Calculated results with some random noise added

approximate HSE06 run on wurtzite GaN, B occupying one Ga site and Si substituting for Ga on neighbouring sites finished: binding energy when E_F lies at the conduction band's bottom = 0.01 eV
approximate HSE06 run on GaAs (F-43m), Zr hopping via vacancies, zinc-blende, on Ga's site, paired with a vacancy of Ga, charge -2 finished: migration barrier (in all three dimensions) = 2.08 eV
approximate HSE06 run on monoclinic HfO2, Al on Hf's site next to Nb on Hf's site finished: neutral binding energy = 3.81 eV
approximate HSE06 run on α-quartz SiO2 (P3221), Ga-on-Si substitution and one Cu atom in an interstitial position side by side (remark: the host may rearrange around Ga_Si–Cu_i(-2); the host may rearrange around Cu_i(-1)) finished: binding energy (positive if they attract) (Fermi level at the conduction band's bottom) = -0.41 eV
approximate HSE06 run on 4H-SiC (P63mc), one H atom in an interstitial position immediately neighbouring As at a site normally held by Si finished: complex binding energy, As_Si(+1) + H_i(-1) → As_Si–H_i(0) = 0.68 eV
approximate HSE06 run on monoclinic Ga2O3, Cl_O-H_i complex finished: equilibrium binding energy at mid-gap = -0.56 eV
approximate HSE06 run on theta-Al2O3, Hf on Al's site next to N on O's site finished: +2/+1 thermodynamic level (from VBM) = 1.05 eV
approximate HSE06 run on Hf0.5Zr0.5O2 in hafnia's polar orthorhombic form, with Hf and Zr in alternate (001) planes, nearest-neighbor pair of scandium replacing a hafnium atom and an Al_Hf substitution finished: binding energy (positive if they attract) (Fermi level at mid-gap) = -0.11 eV
approximate HSE06 run on monoclinic ZrO2, nearest-neighbour configuration of Sc substituting for Zr and Si on the Zr sublattice (remark: some electrons of Sc_Zr–Si_Zr(-3) may be the host's own; some electrons of Si_Zr(-2) may be the host's own) finished: fixed-charge binding energy (q = -3) = 0.06 eV
approximate HSE06 run on wurtzite AlN (P63mc), first-neighbour pair formed by substitutional Y on the Al site and an empty Al lattice site (remark: Y_Al–v_Al can rearrange into a lower defect; v_Al can rearrange into a lower defect) finished: fixed-charge binding energy (q = -3) = 1.01 eV
approximate HSE06 run on bulk hexagonal BN, Mg at a B site next to N substituting for B finished: +2/+1 thermodynamic level (from VBM) = 0.67 eV